Estimates from a network trained on simulations for possibly hypothetical materials (not first-principles results).

| Compound | Space group | Theory | Predicted band gap including spin-orbit coupling [eV] |
|---|---|---|---|
| triclinic C26H24Cl6N2F2Pt | P-1 | ML-HSE06 hybrid DFT | 2.90 |
| monoclinic Ca2Ag4Zn5 | P21/c | ML-r2SCAN meta-GGA | 0.00 |